Machine-learning estimates, not calculations

[ML-HSE06] HfO2 [Pca21], nearest-neighbour configuration of one K atom in place of a host Hf atom and one N atom in an interstitial position: binding energy with pair and constituents neutral = 3.83 eV
[ML-HSE06] wurtzite GaN [P63mc], nearest-neighbour configuration of a single Zn atom replacing Ga and Mn substituting for Ga: energy gain upon Mn_Ga(+1) + Zn_Ga(-1) → Mn_Ga–Zn_Ga(0) = 0.67 eV
[surrogate HSE06] monoclinic ZrO2, La substituting for Zr paired with Te replacing an O atom (remark: shallow levels aren't counted): E(-1/-2) − E_VBM = 5.17 eV
[ML-estimated HSE06] 4H-SiC, one C atom in an interstitial position adjacent to Se substituting for C (remark: shallow levels aren't counted): +3/+2 level, VBM-referenced = 0.41 eV